Properties predicted by machine learning for materials that may not exist (not calculations)

Compound & Symmetry & Case & Method & Remark & Result \\
\hline
Rb2NaRhH6 & P-3m1 & - & ML-r2SCAN meta-GGA & - & m_e* 0.84 m₀ \\
Pt3Pb on top of Si (001), with interfacial W & - & - & ML-r2SCAN with HSE06 band edges & this method failed a lab check & n-type Schottky barrier 0.65 eV \\
a-Zr-Al-O-N (cation ratio Zr:Al = 59:41, N/(N+O) = 0.49) & - & - & ML-r2SCAN+rVV10 & a learned potential made the glass & formation energy -2.47 eV/atom \\
LaCa8C4 & P21/m & - & ML-r2SCAN meta-GGA & - & formation enthalpy -0.09 eV/atom \\
SrAuPd6 & P4/mmm & - & ML-r2SCAN meta-GGA & - & bulk resistivity at room temperature 19.8 μΩ-cm \\
Mg3Pd6Ga2Sb & I4/mmm & - & ML-DFT (PBEsol) & - & predicted VBM–CBM gap 0.00 eV \\
Ba2RhNbO6 & Fm-3m & V_O defect & ML-r2SCAN with HSE06 band edges & further charges may be stable & E(+1/0) - E_VBM 1.85 eV \\
monoclinic Sr2Ru3O10 (100)/β-Ta2N (0001) stack & - & - & ML-r2SCAN+rVV10 & this method failed a lab check & work of separation per unit area 4.84 J/m2 \\
Bi2Te3 monolayer/PdTe2 interface & - & - & ML-r2SCAN+rVV10 with HSE06 band edges & this method failed a lab check & n-type Schottky barrier -0.37 eV \\
HfMg4Zr3B8O24 & R-3 & (32-51) slab & ML-r2SCAN meta-GGA & - & surface energy per unit area 1.12 J/m2 \\
MnTe & I4/m & (100) surface & ML-r2SCAN+rVV10 & - & E_vac − E_VBM 5.57 eV \\
Ba5GeN2 & P21/m & - & ML-r2SCAN meta-GGA & - & K_0 25.5 GPa \\
SiAg2F7 & Ima2 & - & ML-r2SCAN meta-GGA & - & r2SCAN electronic dielectric constant 4.11 \\
YAlxIn1−xO3 (x = 0.5)/K0.5Ag0.5Ta0.5Nb0.5O3 grown on LaAl0.75In0.25O3(001) & - & - & an ML model of a dielectric-dependent hybrid+SOC & this method failed a lab check & ΔE_v (YAl0.5In0.5O3 relative to K0.5Ag0.5Ta0.5Nb0.5O3) -0.78 eV \\
Ag14ZnSb & Amm2 & (101) slab & ML-DFT (PBEsol) & - & WF 4.48 eV \\
NiPtO3 & P-1 & Ni migration by the vacancy mechanism, charge: 1, path: the easiest & ML-HSE06 on a learned potential's paths & - & E_mig 1.41 eV \\
Ti3SiO8 & P-43m & Al_Si defect, at the chemical potential limit most favorable to the defect & ML-r2SCAN with HSE06 band edges & further charges may be stable & formation energy ΔE_f with the Fermi level at the center of the bandgap 0.38 eV \\
Bi2SrTe4 & R-3m & temperature: 300 K & ML-r2SCAN+rVV10 & - & phonon thermal conductivity of the isotopically pure crystal 1.76 W/mK \\
YNi4Zn8 & I4/mmm & (101) slab & ML-r2SCAN meta-GGA & - & WF 4.11 eV \\
MgCGe2O6 & C2/c & - & ML-HSE06 hybrid DFT & - & high-frequency dielectric constant ε_∞ 3.02 \\
NbP & P-6m2 & - & ML-DFT (PBEsol) & - & bulk resistivity at room temperature 20.2 μΩ-cm \\
Ba3Ra3Ti4S14 & I4/mmm & (001) surface & ML-r2SCAN+D4 & - & E_vac − E_VBM 4.26 eV \\
KBe2GaTe4 & I-42m & V_K defect & ML-HSE06 hybrid DFT & further charges may be stable & E(0/-1) - E_VBM 0.05 eV \\
Zr2RuPdBi2 & I-42d & - & ML-r2SCAN meta-GGA & - & m_e* 0.60 m₀ \\
a-W–Si–As–Se (35 at.% W, 5 at.% Si, 2 at.% As and 58 at.% Se) & - & - & ML-r2SCAN+rVV10 & a learned potential made the glass & volumetric mass density 7.97 g/cm3 \\
monolayer ZrNCl on As(01-12) & - & - & ML-r2SCAN+rVV10 with HSE06 band edges & this method failed a lab check & n-type Schottky barrier 0.22 eV \\
MgBeSe2 & R3m & Se_Be defect & ML-r2SCAN+rVV10 with HSE06 band edges & further charges may be stable & E(+1/0) - E_VBM 0.76 eV \\
LaTa3O9 & P-3m1 & - & ML-r2SCAN meta-GGA & - & effective mass of a hole (m*_h) 2.08 m₀ \\
Li4CoTeO6 & C2 & - & ML-r2SCAN+U & - & formation enthalpy -1.88 eV/atom \\
amorphous La42Zr35Al15Ge8 oxide & - & - & ML-r2SCAN meta-GGA & a learned potential made the glass & static relative permittivity 20.8 \\
MnSb2F12 & P-1 & - & ML-r2SCAN+U+rVV10 and HSE06 & - & total (electronic + ionic) dielectric constant 4.74 \\
Cs9K4FeCu2Si4O18 & P42/mnm & - & ML-HSE06, on the structure from r2SCAN+U & - & high-frequency dielectric constant ε_∞ 2.79 \\